Surrogate-model predictions

Calculations on the Zr_Hf-Ni_i pair in HfO2 (space group Pca21) with estimated HSE06 yield a charge-conserving binding energy for Zr_Hf(0) + Ni_i(+4) → Zr_Hf–Ni_i(+4) of 0.05 eV.